PdIn contact to CdSe(0001) | ML-r2SCAN | interfacial energy σ: 0.63 J/m2